compound & symmetry & system & method & remark & result \\
\hline
LiVAs2S7 & C2 & - & ML-HSE & - & ε_inf 5.58 \\
P63/mmc Sr(10-11) on Fm-3m Co2MnSi(111) & - & - & ML-r2SCAN+rVV10 & this method failed a lab check & ideal work of separation (W_sep) 2.25 J m-2 \\
V2O5(001) (shcherbinaite structure)/In(101) interface & - & - & ML-r2SCAN+rVV10 with HSE06 band edges & - & n-type SBH 0.47 eV \\
(110)-oriented Co1 Mo1 Rh1 Si1 surface & F-43m, #216 & - & ML-r²SCAN & - & surface energy γ 1.96 J m-2 \\
Si20.1Y12.8La5.8O47.8N13.5 glass & - & - & ML-r²SCAN & a learned potential made the glass & predicted band gap (tail states included) 3.55 eV \\
CaAl2Se4 & I422 & - & ML-r2SCAN+rVV10 & - & effective mass of electrons 0.46 m₀ \\
Cr2 Ge3 N5 Ta10 & C2/m, #12 & - & ML-r2SCAN+rVV10 & - & shear modulus μ 114 GPa \\
β-AlIn0.5Ga0.5O3/β-Al1.25In0.25Ga0.5O3 on β-Ga2O3(001) & - & - & an ML model of a dielectric-dependent hybrid with spin–orbit coupling & this method failed a lab check & valence band offset of β-AlIn0.5Ga0.5O3 with respect to β-Al1.25In0.25Ga0.5O3 0.26 eV \\
Rh host with O solute at T = 700 K & - & - & ML-r²SCAN & - & GB segregation free energy -1.15 eV \\
(10-14)-oriented Cr1 Mn3 Se6 surface & R-3, #148 & - & ML-RPBE & - & H adsorption energy (RPBE) 0.31 eV \\
Pd2OsTe6 & P-31m & - & ML-r²SCAN & without LO-TO splitting & maximum zone-center phonon frequency (no LO-TO splitting) 198 cm^-1 \\
YOF(0001) [R-3m] covered by Zr5Si3(10-10) [P6_3/mcm] & - & - & ML-r2SCAN+rVV10 with HSE06 band edges & this method failed a lab check & n-type SBH 1.54 eV \\
junction between In0.375Ga0.625As and In0.0625Al0.0625Ga0.875As, coherently strained to (001)-oriented GaAs & - & - & ML-HSE06 with spin–orbit coupling & this method failed a lab check & conduction band offset of In0.0625Al0.0625Ga0.875As with respect to In0.375Ga0.625As 0.30 eV \\
Ta17.1Ge14.3In3.5O42.3N22.8 glass & - & - & ML-HSE & a learned potential made the glass & predicted band gap (tail states included) 3.29 eV \\
Ra2ZnAs2 & Ibam & (110) surface, from the bulk band edges & ML-HSE & - & ionization energy 2.31 eV \\
HfTcO4 & P2/c & - & ML-r²SCAN & - & shear modulus μ 84 GPa \\